ML estimates for real and hypothetical materials:

With ML-r2SCAN+U, we obtain for Ba2Mg3Ni4IrO14 (P3m1) a volume-normalised absorption cross-section of a small spherical particle in water over 400–700 nm of 11.4 μm²/μm³.